| Formula | Method | Remark | Mass density ρm [g/cm³] |
|---|---|---|---|
| amorphous Ni75Mg14B11 | ML-DFT-r2SCAN | a learned potential made the glass | 7.37 |
| amorphous Te91S9 | ML-r2SCAN+rVV10 | a learned potential made the glass | 5.56 |
| amorphous La2O3-SiO2-HfO2-Ta2O5 (29 mol% SiO2, 18.3 mol% HfO2 and 3.8 mol% Ta2O5, balance La2O3) | ML-r2SCAN+rVV10 | a learned potential made the glass | 6.18 |
| amorphous Bi0.52In0.48O1.5 | ML-r2SCAN+rVV10 | a learned potential made the glass | 7.68 |
| amorphous HfO2-TiO2-Ta2O5-Nb2O5 (38.6 mol% TiO2, 10.5 mol% Ta2O5 and 6.4 mol% Nb2O5, balance HfO2) | ML-r2SCAN+rVV10 | a learned potential made the glass | 6.86 |
| amorphous Nb2O5-Ta2O5-HfO2 (42.5 mol% Ta2O5 and 11.3 mol% HfO2, balance Nb2O5) | ML-r2SCAN+rVV10 | a learned potential made the glass | 5.84 |
| amorphous Te67Ge24S9 | ML-r2SCAN+rVV10 | a learned potential made the glass | 5.16 |
| amorphous In2O3-SiO2-ZnO (33.3 mol% In2O3 and 17.3 mol% ZnO, balance SiO2) | ML-r2SCAN+rVV10 | a learned potential made the glass | 5.01 |
| amorphous SrO/ZrO2-doped HfO2 (14 mol% SrO and 9 mol% ZrO2) | ML-r2SCAN+rVV10 | a learned potential made the glass | 8.35 |
| Nb79B18Si3 glass | ML-DFT-r2SCAN | a learned potential made the glass | 7.77 |
| amorphous As54Se34Te12 | ML-r2SCAN+rVV10 | a learned potential made the glass | 4.70 |
| amorphous HfO2-La2O3-Ta2O5-SiO2 (15.6 mol% La2O3, 14.3 mol% Ta2O5 and 10.4 mol% SiO2, balance HfO2) | ML-r2SCAN+rVV10 | a learned potential made the glass | 7.78 |